Surrogate-model predictions

- cubic GaN(110)/c-BN(110) interface: surrogate r2SCAN+rVV10 work of separation W_sep 1 J m⁻²
- Pt2Ge3(100)/LuPO4(100) interface: surrogate r2SCAN+rVV10 (remark: this method failed a lab check: work of separation) work of separation W_sep 0.8 J m⁻²
- P63/mmc Mg(10-10) on P21/c Ba2TiO4(010): surrogate r2SCAN+rVV10 (remark: this method failed a lab check: work of separation) work of separation W_sep 0.7 J m⁻²
- LaSe(100)/Mg3Sb2(10-11) interface: surrogate r2SCAN+rVV10 (remark: this method failed a lab check: work of separation) work of separation W_sep 1 J m⁻²
- Au(110)/TaAs(001) interface: surrogate r2SCAN+rVV10 work of separation W_sep 3.4 J m⁻²
- Ni(111) on Ti2N(110) (anti-rutile structure): surrogate r2SCAN+rVV10 (remark: this method has passed no lab check, and failed one on pairs that react) work of separation W_sep 3.9 J m⁻²
- I4/mmm Y2BiO2(001) on C2/m TaSb2(10-1): surrogate r2SCAN+rVV10 work of separation W_sep 2.6 J m⁻²
- Nb3B2(111)/Hf2N2S(01-11) interface: surrogate r2SCAN+rVV10 (remark: this method failed a lab check: work of separation) work of separation W_sep 2.7 J m⁻²
- LiTl(110)/Ar(111) interface: surrogate r2SCAN+rVV10 (remark: this method failed a lab check: work of separation) work of separation W_sep 0.1 J m⁻²
- R-3m Bi2GeTe4(0001) on P21/m ZrSe3(001): surrogate r2SCAN+rVV10 work of separation W_sep 0.3 J m⁻²
- MgGeAs2(001)/triclinic HfZrO4(001) [baddeleyite (001)] interface: surrogate r2SCAN+rVV10 work of separation W_sep 1.2 J m⁻²
- Fe(110)/TaSi2(0001) interface: surrogate r2SCAN+rVV10 work of separation W_sep 5 J m⁻²